Calculated results with some random noise added

crystal	space group	case	method	remark	result
wurtzite aluminum nitride	-	gallium–nitrogen complex (Ga_Al–N_i)	approximate hybrid DFT (HSE06)	-	(0/+) donor level above the valence band 2.42 eV
A-lanthanum oxide	-	strontium–yttrium complex (Sr_La–Y_La)	approximate hybrid DFT (HSE06)	the host may rearrange around Sr_La–Y_La(+1)	(0/+) donor level above the valence band 0.98 eV
4H-SiC	P63mc	Mg on Si's site next to P on C's site	approximate hybrid DFT (HSE06)	-	(0/+) donor level above the valence band 0.47 eV
β-gallium oxide	-	carbon–zinc complex (C_O–Zn_Ga)	approximate hybrid DFT (HSE06)	-	(-/0) acceptor level above the valence band 3.44 eV
monoclinic hafnium oxide	P21/c, No. 14	carbon–indium complex (C_O–In_Hf)	approximate hybrid DFT (HSE06)	the host may rearrange around C_O–In_Hf(+2)	(0/2+) transition level above the valence band 3.28 eV
HZO	Pc, No. 7	lanthanum–strontium complex (La_Zr–Sr_Hf), an ordered alloy	approximate hybrid DFT (HSE06)	-	(-/0) acceptor level above the valence band 1.05 eV